Values estimated by a neural network for possibly hypothetical materials (not first-principles results)

Compound; Symmetry; Theory; Result
Ca₃AlO; Pm3̄m; ML-DFT-PBEsol; magnetic moment 0.001 Bohr magnetons per atom
Be₂MgGe₂O₇; P4̄2₁m; ML-hybrid DFT (HSE06); electronic polarizability 11.8 Å³ per formula unit
Cr₃Co₂Ge₃; Fddd; ML-DFT (r2SCAN); universal anisotropy 0.239
Sc₄AlC₂Te; P6̄m2; ML-DFT (r2SCAN); elastic tensor component C13 43 GPa